Neural-network predictions for possibly hypothetical materials:

Crystal & Symmetry & Method & Theoretical density [g/cm^3] \\
\hline
Cs3Ca2NpS6 & C2/m, no. 12 & ML-r²SCAN+rVV10 & 4.30 \\
CsScO2 & C2/c, no. 15 & ML-r2SCAN & 4.02 \\
MgCo4Zn2Sn & P4/mmm, no. 123 & ML-r2SCAN & 8.01 \\
Ba3B2WO9 & P-3m1 & ML-r2SCAN & 6.03 \\